Machine-learning estimates, not calculations

| Formula | Symmetry | Case | Method | Remark | Result |
|---|---|---|---|---|---|
| quartz (O₂Si) | P3₂21 | Fe in an interstitial position complexed with an Al-for-Si substitution | ML-HSE06 | shallow levels aren't counted | transition level above valence band (+1/0) 2.97 eV |
| C | Fd-3m | As on C's site next to In on C's site | ML-estimated HSE06 | shallow levels aren't counted | transition level above valence band (+2/+1) 0.51 eV |
| periclase (MgO) | - | Sb-for-Mg substitution complexed with a Na-for-Mg substitution | ML-predicted HSE06 | shallow levels aren't counted | transition level above valence band (+2/+1) 3.25 eV |
| monoclinic HfO₂ | - | Cd-for-Hf substitution complexed with a Be-for-Hf substitution | estimated HSE06 | shallow levels aren't counted | transition level above valence band (-1/-2) 1.49 eV |
| 4H-CSi | - | P-for-C substitution complexed with an Au-for-C substitution | ML-estimated HSE06 | shallow levels aren't counted | transition level above valence band (0/-1) 2.17 eV |
| HfO₄Zr | Pc | Re-for-Zr substitution complexed with a Li-for-Hf substitution, atomically ordered alloy | surrogate HSE06 | shallow levels aren't counted | transition level above valence band (-4/-5) 5.34 eV |
| tetragonal rutile O₂Sn | - | Al-for-Sn substitution complexed with an Ag-for-Sn substitution | ML-predicted HSE06 | shallow levels aren't counted | transition level above valence band (0/-1) 1.05 eV |
| diamond cubic Si | Fd-3m | Ag on Si's site next to La on Si's site | ML-predicted HSE06 | shallow levels aren't counted | transition level above valence band (+1/0) 0.42 eV |
| monoclinic ZrO2 | P21/c | Ag on Zr's site next to Ga on Zr's site | estimated HSE06 | shallow levels aren't counted | transition level above valence band (+1/0) 0.45 eV |